Surrogate-model predictions

Calculations on Hf2Si (001) (I4/mcm)/V5Si3 (100) (I4/mcm) with ML-predicted r2SCAN+rVV10 yield a work of separation of 4.6 J/m².

With ML-predicted r2SCAN+rVV10, we obtain for PdCoO2 (01-12) (R-3m)/ZnGa2O4 (100) (Fd-3m) (remark: this method failed a lab check: work of separation) a work of separation of 2.1 J/m².

Calculations on RbO (011) (Immm)/SnNb2O6 (100) (C2/c) with ML-predicted r2SCAN+rVV10 yield a work of separation of 0.4 J/m².

Calculations on P63/mmc NbSe2(0001) on P63/mcm Sc5Ge3(0001) with ML-predicted r2SCAN+rVV10 yield a work of separation of 2.2 J/m².

With ML-predicted r2SCAN+rVV10, we obtain for V5Si3 (100) (I4/mcm)/OsSb2 (110) (Pnnm) (remark: this method failed a lab check: work of separation) a work of separation of 3 J/m².

With ML-predicted r2SCAN+rVV10, we obtain for AlB2 (10-11) (P6/mmm)/CaMgC2O6 (21-34) (R-3) (remark: this method failed a lab check: work of separation) a work of separation of 0.7 J/m².

With ML-predicted r2SCAN+rVV10, we obtain for TaSi2 (10-11) (P6422)/Ta5Ge3 (110) (I4/mcm) a work of separation of 4.1 J/m².

Calculations on WC (10-10) (P-6m2)/TbN (100) (Fm-3m) with ML-predicted r2SCAN+rVV10 (remark: this method failed a lab check: work of separation) yield a work of separation of 2 J/m².

Calculations on ZrO2 (100) (Pca21)/K2PtS2 (001) (Immm) with ML-predicted r2SCAN+rVV10 yield a work of separation of 0.4 J/m².

With ML-predicted r2SCAN+rVV10, we obtain for MoSi2 (110) (I4/mmm)/Li3As (10-10) (P63/mmc) (remark: this method failed a lab check: work of separation) a work of separation of 1.3 J/m².

With ML-predicted r2SCAN+rVV10, we obtain for Sr(111) on Pd2Si(0001) (Fe2P structure) (remark: this method has passed no lab check, and failed one on pairs that react) a work of separation of 2.1 J/m².

Calculations on Bi4Si3O12 (110) (I-43d)/Lu2Sn2O7 (110) (Fd-3m) with ML-predicted r2SCAN+rVV10 yield a work of separation of 0.9 J/m².

Calculations on P63/mcm Zr5Ge3(10-10) on P6/mmm YB2(11-20) with ML-predicted r2SCAN+rVV10 yield a work of separation of 3.3 J/m².

Calculations on Ama2 Sr2SnS4(100) on Fm-3m CdF2(110) with ML-predicted r2SCAN+rVV10 yield a work of separation of 0.9 J/m².

With ML-predicted r2SCAN+rVV10, we obtain for P-3m1 SrMg2N2(0001) on C2/m AlNbO4(001) a work of separation of 1.1 J/m².

Calculations on Y (0001) bonded to Ni2Si (210) with ML-predicted r2SCAN+rVV10 (remark: this method has passed no lab check, and failed one on pairs that react) yield a work of separation of 3.5 J/m².

Calculations on Be (0001) (P63/mmc)/FePt (001) (P4/mmm) with ML-predicted r2SCAN+rVV10 yield a work of separation of 4.6 J/m².

With ML-predicted r2SCAN+rVV10, we obtain for I4/mcm TiSb2(110) on Fd-3m SrPd2(111) a work of separation of 2.4 J/m².

Calculations on Co2B (101) (I4/mcm)/Ag2BaSnS4 (010) (I222) with ML-predicted r2SCAN+rVV10 (remark: this method failed a lab check: work of separation) yield a work of separation of 1.6 J/m².

With ML-predicted r2SCAN+rVV10, we obtain for YPt2 (110) (Fd-3m)/Ta3S2 (010) (Aem2) a work of separation of 1.5 J/m².

Calculations on ZrGe2 (010) (Cmcm)/TiC (100) (Fm-3m) with ML-predicted r2SCAN+rVV10 yield a work of separation of 2.4 J/m².

With ML-predicted r2SCAN+rVV10, we obtain for P-3m1 Ag2F(10-10) on I41/amd CaCrO4(101) (remark: this method failed a lab check: work of separation) a work of separation of 1.1 J/m².

With ML-predicted r2SCAN+rVV10, we obtain for Au (001) bonded to C54-structured TiSi2 (010) (remark: this method has passed no lab check, and failed one on pairs that react) a work of separation of 2.7 J/m².

Calculations on YGa2 (0001) (P6/mmm)/Nb3Te4 (10-10) (P63/m) with ML-predicted r2SCAN+rVV10 yield a work of separation of 1.7 J/m².